Estimated by a model fitted to DFT

With surrogate HSE06, we obtain for a Cr–K defect pair (Cr_i–K_C) in 3C-SiC (remark: shallow levels aren't counted) a (3+/2+) CTL above the VBM of 0.18 eV.
With ML-predicted HSE06, we obtain for a Zn–Au defect pair (Zn_Si–Au_Si) in Si a binding energy for Au_Si^{0} + Zn_Si^{0} ⇌ (Au_Si–Zn_Si)^{0} (> 0 is attractive) of 1.68 eV.
Calculations on a H–Be defect pair (H_i–Be_i) in zinc oxide (ZnO) with ML-predicted HSE06 yield a binding energy for Be_i^{2+} + H_i^{+} ⇌ (Be_i–H_i)^{3+} (> 0 is attractive) of -0.84 eV.
With ML-estimated HSE06, we obtain for Al on Si's site next to Sc on Si's site in ZrSiO4 (I41/amd) a binding energy for Al_Si^{+} + Sc_Si^{+} ⇌ (Al_Si–Sc_Si)^{2+} (> 0 is attractive) of 0.44 eV.
Calculations on a Ga–Ni defect pair (Ga_i–Ni_Ga) in gallium nitride (GaN) with surrogate HSE06 yield a binding energy for Ni_Ga^{-} + Ga_i^{+} ⇌ (Ni_Ga–Ga_i)^{0} (> 0 is attractive) of 1.49 eV.
With ML-predicted r²SCAN, we obtain for interstitial Ta diffusion in gallium arsenide (GaAs) (charge state +3) a migration barrier of 1.76 eV.
With ML-HSE06, we obtain for Lu on Si's site next to P on Si's site in β-Si3N4 (P63/m) a binding energy for neutral defects (> 0 is attractive) of 4.88 eV.
With estimated HSE06, we obtain for a Mo–Mo defect pair (Mo_Ga–Mo_Ga) in β-Ga2O3 (C2/m) a binding energy for Mo_Ga^{0} + Mo_Ga^{+} ⇌ (Mo_Ga–Mo_Ga)^{+} (> 0 is attractive) of 0.12 eV.
Calculations on a Mn–Sc defect pair (Mn_i–Sc_Zr) in m-ZrO2 with ML-predicted HSE06 yield a binding energy for Sc_Zr^{-} + Mn_i^{-} ⇌ (Sc_Zr–Mn_i)^{2-} (> 0 is attractive) of 0 eV.
With ML-predicted HSE06, we obtain for a Li–B defect pair (Li_i–B_Be) in wurtzite BeO (P6_3mc) (remark: shallow levels aren't counted) a (2-/3-) CTL above the VBM of 8.27 eV.
Calculations on Nb on Cd's site next to Se on Te's site in zinc-blende CdTe (F-43m) with surrogate HSE06 yield a binding energy for Nb_Cd^{0} + Se_Te^{0} ⇌ (Nb_Cd–Se_Te)^{0} (> 0 is attractive) of 0.14 eV.
Calculations on a W–Na defect pair (W_Si–Na_Si) in zircon-type HfSiO4 with ML-HSE06 (remark: shallow levels aren't counted) yield a (+/0) CTL above the VBM of 1.9 eV.